ML estimates (not first-principles results)

When CaFe3Ni3Pb2 [P63/mmc, no. 194] is calculated with ML-r²SCAN, the bulk resistivity at room temperature is 33 μΩ·cm.
We ran ML-PBEsol on Cu3Si2Po4Te4Pb3 [P-3m1, no. 164] and found that its bulk resistivity at room temperature is 88 μΩ·cm.
When In3B4 [C2/m, no. 12] is calculated with ML-r²SCAN, the bulk resistivity at room temperature is 12 μΩ·cm.
When FeNiP4 [P2/m, no. 10] is calculated with ML-PBEsol, the bulk resistivity at room temperature is 30 μΩ·cm.
We ran ML-r²SCAN on LaMgIn2 [I4/mmm, no. 139] and found that its bulk resistivity at room temperature is 29 μΩ·cm.
When GeZrO [P21/c] is calculated with ML-r²SCAN, the bulk resistivity at room temperature is 41 μΩ·cm.
When Nb8V [I4/mmm, no. 139] is calculated with ML-r²SCAN, the bulk resistivity at room temperature is 43 μΩ·cm.
We ran ML-r²SCAN on HfGa3 [Pm-3m, no. 221] and found that its bulk resistivity at room temperature is 15 μΩ·cm.
When Sc2AsS [P4/mmm] is calculated with ML-r²SCAN, the bulk resistivity at room temperature is 18 μΩ·cm.
When ScMnZn [Cmcm] is calculated with ML-PBEsol, the bulk resistivity at room temperature is 77 μΩ·cm.
When LaY5In6 [Immm] is calculated with ML-r²SCAN, the bulk resistivity at room temperature is 41 μΩ·cm.
When SnAs3 [R-3m] is calculated with ML-r²SCAN, the bulk resistivity at room temperature is 33 μΩ·cm.